Crystal, Symmetry, Case, Method, Remark, Ionization energy [eV]
LaGaTeO6, P-31c, (10-12) surface, ML-r2SCAN meta-GGA, -, 6.6
orthorhombic Ba2 Na6 Sr1 Te6, #62, (011) surface plane, ML-r²SCAN+rVV10, -, 4.3
rhombohedral Cd2 S1 Te1, #160, (112̄0) surface plane, ML-r²SCAN+rVV10, -, 5.6
orthorhombic B1 O3 Pm1, #62, (012) surface plane, ML-r2SCAN meta-GGA, 4f levels left out, 5.9
trigonal barium zirconium sulfide (BaZrS₃), #150, (101̄0) surface plane, ML-r²SCAN+rVV10, -, 5.4
monoclinic Ag5 La1 Se6 Sr2, #12, (311̄) surface plane, ML-r²SCAN+rVV10, -, 4.9
tetragonal Cd6 Ga2 Te11 Zn2, #121, (110) surface plane, ML-r²SCAN+rVV10, -, 5.5
Mg5VN5, Pbcm, (011) surface, ML-r2SCAN meta-GGA, -, 3.8
monoclinic Hg8 K7 Rb1 Se1 Te7, #8, (021) surface plane, ML-r²SCAN+rVV10, -, 4.1
ScInTe3, Cmc21, (010) surface, ML-r²SCAN+rVV10, -, 5.4
tetragonal Ca1 Na1 P1, #129, (001) surface plane, ML-r2SCAN meta-GGA, -, 2.8
cubic Ge7 Sc16 Se32 Zn1, #215, (100) surface plane, ML-r2SCAN meta-GGA, -, 4.8